Output of a DFT surrogate for possibly hypothetical materials (not simulated directly).

Al3 Be10 P3 Rh8 [#62] / ML-r2SCAN, quasi-harmonic to first order / direction-averaged linear expansion coefficient α_L(300 K) computed with the r2SCAN functional: 8.7 ppm/°C
W2MoTe4S2 [Cm] / ML-r2SCAN, quasi-harmonic to first order / direction-averaged linear expansion coefficient α_L(300 K) computed with the r2SCAN functional: 8.7 ppm/°C
Al3 Ba1 O7 Sm1 [#35] / ML-r2SCAN, quasi-harmonic to first order / direction-averaged linear expansion coefficient α_L(300 K) computed with the r2SCAN functional: 6.4 ppm/°C
Th3In2C [P4132] / ML-r2SCAN, quasi-harmonic to first order / direction-averaged linear expansion coefficient α_L(300 K) computed with the r2SCAN functional: 9.4 ppm/°C
Cr1 Pt6 Sc1 [#123] / ML-r2SCAN / α_V/3 at 300 K: 9.3 ppm/°C
Fe1 Mn2 Zn1 [#99] / ML-r2SCAN / α_V/3 at 300 K: 15.2 ppm/°C
TiSiOF6 [R3m] / ML-r2SCAN / α_V/3 at 300 K: 21.0 ppm/°C
As2 O15 Y12 [#155] / ML-r2SCAN, quasi-harmonic to first order / direction-averaged linear expansion coefficient α_L(300 K) computed with the r2SCAN functional: 8.1 ppm/°C
Al1 Ni2 Tb2 [#225] / ML-r2SCAN / α_V/3 at 300 K: 12.0 ppm/°C
Ge3 N4 [#215] / ML-r2SCAN, quasi-harmonic to first order / direction-averaged linear expansion coefficient α_L(300 K) computed with the r2SCAN functional: 2.8 ppm/°C
Cd1 In1 Sb1 Se1 [#160] / ML-r2SCAN+rVV10, quasi-harmonic to first order / direction-averaged linear expansion coefficient α_L(300 K) computed with the r2SCAN functional: 5.2 ppm/°C
Pd3Cu13 [P4/mmm] / ML-r2SCAN, quasi-harmonic to first order / direction-averaged linear expansion coefficient α_L(300 K) computed with the r2SCAN functional: 14.2 ppm/°C
Ca3 Hf2 O7 [#63] / ML-r2SCAN, quasi-harmonic to first order / direction-averaged linear expansion coefficient α_L(300 K) computed with the r2SCAN functional: 8.7 ppm/°C
C1 Ge2 La6 [#14] / ML-r2SCAN, quasi-harmonic to first order / direction-averaged linear expansion coefficient α_L(300 K) computed with the r2SCAN functional: 10.2 ppm/°C
Co3 Ni1 [#221] / ML-r2SCAN, quasi-harmonic to first order / direction-averaged linear expansion coefficient α_L(300 K) computed with the r2SCAN functional: 11.3 ppm/°C
Mn1 O1 S6 Y4 [#186] / ML-r2SCAN+rVV10, quasi-harmonic to first order / direction-averaged linear expansion coefficient α_L(300 K) computed with the r2SCAN functional: 12.1 ppm/°C